Machine-learning estimates for real and hypothetical materials (not first-principles results).

ML-HSE06 + SOC run on In0.625Al0.375Sb/InAs0.5625Sb0.4375 on InAs(110) (remark: this method failed a lab check) finished: electron barrier from the first layer into the second = -0.78 eV